Rough figures, taken from calculations and perturbed at random.

For the work of separation per unit area of WSe2 (0001) [P6_3/mmc] with a MgPd (111) [Pm-3m] overlayer (remark: this method failed a lab check: work of separation), approximate r²SCAN+rVV10 yields 0.98 J m-2.
The approximate r2SCAN meta-GGA prediction for the highest TS energy among impurity hops of N migration by the vacancy mechanism in Y2O3 (Ia-3, bixbyite, on O's site, paired with a vacancy of O, charge +1) is 1.5 eV.
Here the donor ionization energy (+/0) for Al on Hf's site next to La on Hf's site in HfZrO4 (Pc, an ordered alloy) (remark: the host may rearrange around Al_Hf–La_Hf(+1); the host may rearrange around Al_Hf–La_Hf(0)) is given by approximate HSE06 hybrid DFT as about 4.80 eV.
Our approximate PBE0 estimate of the transition level (+/−) above E_v for the H–C complex (H_i–C_O) in β-gallium sesquioxide (C2/m) is 2.85 eV.
Within the approximate r²SCAN (VASP, relaxed) approximation, the change in electron barrier height (ΔΦ_B,n) for Se replacing Ge in layer 2 at an amorphous Ti0.50(Si,Ge)0.50 contact to Si0.5Ge0.5 (sample 10, site 4, nearest neighbours: 2 Ti, 2 Ge, 1 Si) takes the value about -0.1 eV.
The approximate r2SCAN meta-GGA number for the energy of segregation to the interface from within GaP of an interstitial F atom at the GaP-on-Si(001) interface (1.69 × 10¹⁴ atoms per square centimeter) is -0.59 eV.
Method: approximate HSE06 hybrid DFT; property: migration barrier for 3D percolation; structure: interstitial P (P_i) diffusion in red copper oxide (Pn-3m, cuprite, +1 charge state) (remark: At the highest saddle the closed shell isn't the lowest electronic state); value: about 1.5 eV.
For Fe (110) [Im-3m]/WS2 (0001) [P6_3/mmc] (remark: this method failed a lab check: a barrier's change between two metals on one substrate), we find the approximate r²SCAN+rVV10 with HSE06 band edges electron barrier height to be about 0.55 eV.
For reference, the approximate r2SCAN meta-GGA W_sep (unrelaxed) for crystalline WN on amorphous ZrO2 with 7 O/nm² between them (remark: a learned potential made the glass) is about 4.37 J m-2.
The approximate r²SCAN+rVV10 with HSE06 band edges data give the ΔE_c (PtTeS relative to WSi2N4) for the 2D heterostructure PtTeS/WSi2N4 (remark: unreliable, as it has next to no gap) as -2.45 eV.
Modelling the S–N complex (S_C–N_C) in 4H-carborundum (P6_3mc) with approximate HSE06 hybrid DFT, one finds that the donor level (+/0) above E_v is about 3.1 eV.
Within approximate r²SCAN+rVV10 with HSE06 band edges, the ΔE_v (BaTiO3 relative to GaSb) for a BaTiO3 (100) [Amm2]/GaSb (100) [F-43m] stack comes to -3.4 eV.
For the activation barrier for migration along the (1 0 0) plane (upper bound) for Br migration by the interstitial mechanism in Ga2O3 (C2/m, β-phase, charge -1) (remark: In r2SCAN a form with the displaced host atom further from the guest, or the host further rearranged, lies up to 0.2 eV below the lowest compact form), the approximate r2SCAN meta-GGA value is 2.84 eV.
Approximate r²SCAN (Ansatz, unrelaxed) | Ga for Si in plane 3 (site 1, with 2 Ge and 2 Si as neighbours) at a contact of amorphous Ti0.50(Si,Ge)0.50 on Si0.5Ge0.5, sample 2 | change in electron barrier height (ΔΦ_B,n) | 0.48 eV
